Estimates for ideal, clean interfaces

At the ML-r2SCAN+rVV10 level, Ag(111) on WO3(001) (monoclinic tungsten trioxide structure) (remark: this method failed a lab check: a work of adhesion's change between two substrates) shows an interfacial cleavage energy of 0.7 J/m^2. According to ML-r2SCAN+rVV10, cubic TaN (100)/tetragonal CoPt (100) has a work of separation (WoS) of 3.2 J/m^2. According to ML-r2SCAN+rVV10, hexagonal Nb3S4 (10-10)/hexagonal WN (10-12) has a work of separation (WoS) of 2.4 J/m^2. According to ML-r2SCAN+rVV10, tetragonal W5Si3 (101)/orthorhombic FeP2 (001) (remark: this method failed a lab check: work of separation) has a work of separation (WoS) of 4.2 J/m^2. At the ML-r2SCAN+rVV10 level, cubic CoGa (111)/cubic LaPb3 (100) shows a work of separation (WoS) of 2.7 J/m^2. At the ML-r2SCAN+rVV10 level, cubic Al (110)/tetragonal SnO2 (110) (remark: this method failed a lab check: work of separation) shows a work of separation (WoS) of 2.1 J/m^2. At the ML-r2SCAN+rVV10 level, P6/mmm HfB2(0001) on P63mc ZnO(11-20) (remark: this method failed a lab check: work of separation) shows a work of separation (WoS) of 3.6 J/m^2. According to ML-r2SCAN+rVV10, orthorhombic LaYO3 (001)/cubic ZrO2 (110) has a work of separation (WoS) of 2.5 J/m^2.